According to ML-r2SCAN+rVV10, amorphous Si53Na26Li21 oxide (remark: a learned potential made the glass) has a dens. of 2.37 g/cm^3.
According to ML-r²SCAN, the Gd$_{3}$Si$_{5}$–AlAs(001) interface has an interface energy of 0.11 J m-2.
According to ML-r²SCAN, B$_{6}$Fe$_{6}$Os$_{3}$ScY$_{2}$ in No. 166 has a plasma frequency of 2.09 eV.
According to ML-r²SCAN, the (001) surface of SrCa3Zn4 in P4/mmm has an E$_{vac}$ − E$_{F}$ of 3.17 eV.
At the ML-r2SCAN+rVV10 with HSE06 band edges level, R3m MoS$_{2}$(0001) on R$\bar{3}$m RbNdO$_{2}$(10$\bar{1}$4) (remark: 4f levels left out) shows a valence band step from the substrate to the film of -0.09 eV.
At the ML-r²SCAN level, Ga$_{3}$Mg$_{6}$Pd$_{3}$Rh$_{2}$ in No. 6 shows an E$_{form}$ of -0.58 eV/atom.
At the ML-HSE level, Sn on Ga's site in Ga4C2SeS in I-4 (remark: further charges may be stable) shows an E(0/+) - E$_{VBM}$ of 2.18 eV.
According to ML-r²SCAN, a neutral missing P atom (v$_{P}$) in P$_{9}$Rh$_{2}$Sc$_{3}$ in No. 71 (P-rich) has an E$_{f}$ of 0.88 eV.
According to ML-r²SCAN, La$_{9}$Ni$_{4}$ in No. 87 has a bulk resistivity at room temperature of 251 μΩ-cm.
At the ML-RPBE level, the GaNi$_{2}$Si (331) surface in No. 225 shows a RPBE ΔE$_{ads}$(*S) of -0.85 eV.
According to ML-r2SCAN+U, C$_{2}$LiMnO$_{6}$ in No. 2 has an electron band mass of 10.5 m_0.
At the ML-HSE level, the Al$_{2}$P$_{4}$SnZn (310) surface in No. 82 (from the bulk band edges) shows an E$_{vac}$ − E$_{VBM}$ of 5.87 eV.